Properties predicted by machine learning for possibly hypothetical materials.

Q: What does ML-DFT (r2SCAN) give for Au<sub>3</sub>Co<sub>7</sub> [C2/m, No. 12]?
A: The spin polarization P of the electric current is 70 %.

Task: estimate the ML-DFT (r2SCAN) result for Er<sub>4</sub>Mn<sub>2</sub>SiNi<sub>14</sub>B<sub>6</sub> [Amm2, No. 38] (remark: 4f moments left out).
Answer: spin polarization P of the electric current 12 %

Q: What does ML-DFT (r2SCAN) give for Ga<sub>2</sub>Rh<sub>4</sub>RuCr [P4/mmm, No. 123]?
A: The spin polarization P of the electric current is 5 %.

Q: What does ML-DFT (r2SCAN) give for Ir<sub>4</sub>TiSiB<sub>2</sub> [P-42m, No. 111]?
A: The spin polarization P of the electric current is 5 %.

Q: What does ML-DFT (r2SCAN) give for Zr<sub>2</sub>FeSc<sub>9</sub> [P4/mmm, No. 123]?
A: The spin polarization P of the electric current is 2 %.

Q: What does ML-DFT (r2SCAN) give for Pd<sub>10</sub>Ir<sub>2</sub>Sn<sub>7</sub>TiY<sub>2</sub> [C2, No. 5]?
A: The spin polarization P of the electric current is 7 %.

Q: What does ML-DFT (r2SCAN) give for Co<sub>2</sub>FeTa [I2<sub>1</sub>3, No. 199]?
A: The spin polarization P of the electric current is 9 %.

Q: What does ML-DFT (r2SCAN) give for Ti<sub>7</sub>Fe<sub>2</sub> [P-31m, No. 162]?
A: The spin polarization P of the electric current is 9 %.

Q: What does ML-DFT (r2SCAN) give for Y5Mg4Ga5Co3Cu [P4/mmm]?
A: The spin polarization P of the electric current is 20 %.

Task: estimate the ML-DFT (r2SCAN) result for ScNiMnZr [F-43m, No. 216].
Answer: spin polarization P of the electric current 34 %

Q: What does ML-DFT (r2SCAN) give for CuAu<sub>6</sub>Co<sub>2</sub> [Fmmm, No. 69]?
A: The spin polarization P of the electric current is 54 %.

Task: estimate the ML-DFT (r2SCAN) result for V2Rh9Al [P4/mmm].
Answer: spin polarization P of the electric current -1 %

Q: What does ML-DFT (r2SCAN) give for Er3Cu4Sn4 [Immm] (remark: 4f moments left out)?
A: The spin polarization P of the electric current is 12 %.

Q: What does ML-DFT (r2SCAN) give for Pd<sub>3</sub>CuO<sub>6</sub> [Cmmm, No. 65]?
A: The spin polarization P of the electric current is -24 %.

Task: estimate the ML-DFT (r2SCAN) result for Au<sub>3</sub>Pt<sub>2</sub>Ir<sub>7</sub>Zn<sub>4</sub>Al<sub>8</sub>Y<sub>4</sub> [P4mm, No. 99].
Answer: spin polarization P of the electric current 8 %

Q: What does ML-DFT (r2SCAN) give for OsCoFe<sub>6</sub> [R-3m, No. 166]?
A: The spin polarization P of the electric current is 47 %.

Q: What does ML-r2SCAN+rVV10 give for V<sub>5</sub>KTe<sub>8</sub> [C2/m, No. 12]?
A: The spin polarization P of the electric current is 93 %.

Task: estimate the ML-r2SCAN+rVV10 result for Ce<sub>4</sub>Sb<sub>3</sub> [P6<sub>3</sub>/mmc, No. 194].
Answer: spin polarization P of the electric current -2 %

Q: What does ML-DFT (r2SCAN) give for PtNiLa<sub>2</sub>Ge<sub>2</sub> [Pmm2, No. 25]?
A: The spin polarization P of the electric current is 3 %.

Task: estimate the ML-DFT (r2SCAN) result for Ni<sub>2</sub>Mn<sub>2</sub>SbSi [C2/m, No. 12].
Answer: spin polarization P of the electric current 46 %

Task: estimate the ML-DFT (r2SCAN) result for Ta3Al5Co4Ni5 [P-62m].
Answer: spin polarization P of the electric current 13 %

Q: What does ML-r2SCAN+U give for NdSn3V4O12 [Im-3] (remark: 4f moments left out)?
A: The spin polarization P of the electric current is 100 %.

Task: estimate the ML-DFT (r2SCAN) result for LaNi4Pd8 [I4/mmm].
Answer: spin polarization P of the electric current 36 %

Q: What does ML-DFT (r2SCAN) give for Pd<sub>6</sub>Ni<sub>5</sub>MnHf<sub>2</sub>La<sub>2</sub> [Cmmm, No. 65]?
A: The spin polarization P of the electric current is 3 %.

Task: estimate the ML-DFT (r2SCAN) result for Mn2Co2IrHgGa2 [P-4m2].
Answer: spin polarization P of the electric current 56 %

Q: What does ML-DFT (r2SCAN) give for Pt<sub>11</sub>Fe<sub>3</sub>Cr<sub>12</sub>Ta<sub>4</sub> [P3, No. 143]?
A: The spin polarization P of the electric current is -1 %.

Q: What does ML-DFT (r2SCAN) give for VMnAs [Pnma]?
A: The spin polarization P of the electric current is -22 %.

Task: estimate the ML-DFT (r2SCAN) result for Os<sub>2</sub>InSc<sub>6</sub>La<sub>3</sub>O<sub>3</sub> [Cmcm, No. 63].
Answer: spin polarization P of the electric current 2 %

Q: What does ML-DFT (r2SCAN) give for GeCoNiZn [F-43m, No. 216]?
A: The spin polarization P of the electric current is 70 %.

Task: estimate the ML-r2SCAN+rVV10 result for NbMoMn3P5 [R3m].
Answer: spin polarization P of the electric current -1 %

Q: What does ML-DFT (r2SCAN) give for Ni<sub>13</sub>Ca [Fm-3c, No. 226]?
A: The spin polarization P of the electric current is 54 %.

Q: What does ML-DFT (r2SCAN) give for InPt<sub>2</sub>Np<sub>2</sub> [P4/mbm, No. 127]?
A: The spin polarization P of the electric current is -20 %.